{"compound": "Be3Mn", "space_group": "P4/mmm", "system": "(111) face", "method": "ML-r2SCAN meta-GGA", "E_vac − E_F [eV]": 4.95}
{"compound": "CoN4V4", "space_group": "I4/m", "system": "(001) face", "method": "ML-DFT (PBEsol)", "E_vac − E_F [eV]": 3.84}
{"compound": "orthorhombic perovskite NbO3Sr", "system": "(101) face", "method": "ML-r2SCAN meta-GGA", "E_vac − E_F [eV]": 2.56}
{"compound": "Al2N3Ti5", "space_group": "R-3m", "system": "(01-15) face", "method": "ML-r2SCAN meta-GGA", "E_vac − E_F [eV]": 3.69}
{"compound": "CIn4NV6", "space_group": "P4132", "system": "(211) face", "method": "ML-DFT (PBEsol)", "E_vac − E_F [eV]": 4.10}
{"compound": "Y2CoCuC", "space_group": "P4/mmm", "system": "(101) surface", "method": "ML-r2SCAN meta-GGA", "E_vac − E_F [eV]": 3.05}
{"compound": "Ag2AlO2", "space_group": "R-3m", "system": "(10-11) face", "method": "ML-r2SCAN meta-GGA", "E_vac − E_F [eV]": 5.19}
{"compound": "Ag3CoGeHf4V3", "space_group": "P312", "system": "(0001) face", "method": "ML-r2SCAN meta-GGA", "E_vac − E_F [eV]": 3.88}